Properties predicted by machine learning for real and hypothetical materials

Fe in Cu at 400 K; ML-r²SCAN; Gibbs free energy of grain boundary segregation -0.16 eV
Al with Pt in solid solution (550 K); ML-r²SCAN; Gibbs free energy of grain boundary segregation -0.57 eV
F in Pt at 700 K; ML-r²SCAN; Gibbs free energy of grain boundary segregation -0.61 eV
Re in Pt at 800 K; ML-r²SCAN; Gibbs free energy of grain boundary segregation 0.00 eV
Au in Cu at 550 K; ML-r²SCAN; Gibbs free energy of grain boundary segregation -0.33 eV
Ru with Hf in solid solution (750 K); ML-r²SCAN; Gibbs free energy of grain boundary segregation -0.46 eV
Al with Te in solid solution (500 K); ML-r²SCAN; Gibbs free energy of grain boundary segregation -1.09 eV
Rh dissolved in Co (hcp) at 400 K; ML-r²SCAN; Gibbs free energy of grain boundary segregation -0.20 eV
Cu with Sc in solid solution (550 K); ML-r²SCAN; Gibbs free energy of grain boundary segregation -0.83 eV
Ta with F in solid solution (600 K); ML-r²SCAN; Gibbs free energy of grain boundary segregation -1.43 eV
Al in Mo at 550 K; ML-r²SCAN; Gibbs free energy of grain boundary segregation -0.24 eV
Pt with Os in solid solution (800 K); ML-r²SCAN; Gibbs free energy of grain boundary segregation 0.02 eV